Machine-learning estimates for known or invented materials

With ML-r2SCAN with HSE06's shift, we obtain for a-Hf₁₈.₅Si₁₁.₉Zr₈.₁O₃₀.₈N₃₀.₈ (remark: a learned potential made the glass; this method failed a lab check) a predicted Tauc optical gap of 3.5 eV.
With ML-r2SCAN with HSE06's shift, we obtain for amorphous germanium-antimony-tellurium-selenium (21 at.% Ge, 15 at.% Sb, 15 at.% Te and 49 at.% Se) (remark: a learned potential made the glass; this method failed a lab check) a predicted Tauc optical gap of 1.2 eV.
Calculations on amorphous Ge22P7Se71 with ML-r2SCAN with HSE06's shift (remark: a learned potential made the glass; this method failed a lab check) yield a predicted Tauc optical gap of 1.7 eV.
Calculations on a-Hf-Nb-Ta-O (cation ratio Hf:Nb:Ta = 48:31:21) with ML-r2SCAN with HSE06's shift (remark: a learned potential made the glass; this method failed a lab check) yield a predicted Tauc optical gap of 4.4 eV.
Calculations on amorphous germanium-tellurium-sulfur (35 at.% Ge, 35 at.% Te and 30 at.% S) with ML-r2SCAN with HSE06's shift (remark: a learned potential made the glass; this method failed a lab check) yield a predicted Tauc optical gap of 0.8 eV.
With ML-r2SCAN with HSE06's shift, we obtain for amorphous Zr61Hf21Al18 oxynitride with 10% N (remark: a learned potential made the glass; this method failed a lab check) a predicted Tauc optical gap of 4.2 eV.
With ML-r2SCAN with HSE06's shift, we obtain for a-(Hf₀.₈₃Ti₀.₁₇)O₂ (remark: a learned potential made the glass; this method failed a lab check) a predicted Tauc optical gap of 4.3 eV.
With ML-r2SCAN with HSE06's shift, we obtain for amorphous Si53Y39Ti8 oxide (remark: a learned potential made the glass; this method failed a lab check) a predicted Tauc optical gap of 4.6 eV.